At the ML-r2SCAN+rVV10 with HSE06 band edges level, the As_K defect in K₆ZnCd₂As₄ (space group R3̄m, No. 166) (remark: further charges may be stable) shows a (0/+1) thermodynamic transition level above the valence band edge of 0.40 eV.
According to ML-r2SCAN with HSE06 band edges, vanadium incorporated on the Ga sublattice in Ga₂₇As₂₆N (space group P1, No. 1) (remark: further charges may be stable) has a (0/+1) thermodynamic transition level above the valence band edge of 0.06 eV.
At the ML-r2SCAN with HSE06 band edges level, the Hᵢ defect in fischesserite (Ag₃AuSe₂) (remark: further charges may be stable) shows a (0/+1) thermodynamic transition level above the valence band edge of 0.88 eV.
At the ML-r2SCAN+rVV10 with HSE06 band edges level, the Ni_Li defect in β-NaFeO2-type LiInSe₂ (remark: further charges may be stable) shows a (0/+1) thermodynamic transition level above the valence band edge of 1.54 eV.
At the ML-r2SCAN with HSE06 band edges level, the Ni_Bi defect in La₃Bi₅O₁₂ (space group C2/m, No. 12) (remark: further charges may be stable) shows a (0/+1) thermodynamic transition level above the valence band edge of 0.79 eV.
At the ML-HSE06 level, the O_P defect in Cd₂GeP₄ (space group Pnma, No. 62) (remark: further charges may be stable) shows a (0/+1) thermodynamic transition level above the valence band edge of 0.76 eV.
At the ML-r2SCAN with HSE06 band edges level, Pr replacing Ag in silver aluminium sulfide (AgAlS2) (space group I-42d) (remark: further charges may be stable; 4f levels left out) shows a (0/+1) thermodynamic transition level above the valence band edge of 2.61 eV.
According to ML-r2SCAN with HSE06 band edges, the Se_B defect in AgBSe₂ (space group I4̄2d, No. 122) (remark: further charges may be stable) has a (0/+1) thermodynamic transition level above the valence band edge of 0.52 eV.
According to ML-r2SCAN with HSE06 band edges, vanadium incorporated on the Ca sublattice in CaMgSi (space group Pnma, No. 62) (remark: further charges may be stable) has a (0/+1) thermodynamic transition level above the valence band edge of 0.01 eV.
At the ML-HSE06 level, N vacancy in Ge9N10 (space group P63/m) (remark: further charges may be stable) shows a (0/+1) thermodynamic transition level above the valence band edge of 1.72 eV.
According to ML-r2SCAN with HSE06 band edges, the Tm_Sr defect in Sr₄Ta₂O₉ (space group P2₁/c, No. 14) (remark: further charges may be stable; 4f levels left out) has a (0/+1) thermodynamic transition level above the valence band edge of 4.94 eV.
At the ML-HSE06 level, the Al_Ge defect in olivine-type Mg₂GeS₄ (remark: further charges may be stable) shows a (0/+1) thermodynamic transition level above the valence band edge of 0.35 eV.